crystal, space group, functional, formation energy from the elements [eV/atom]
Ga₂Ge₂TeSe, R3m, ML-r2SCAN, -0.35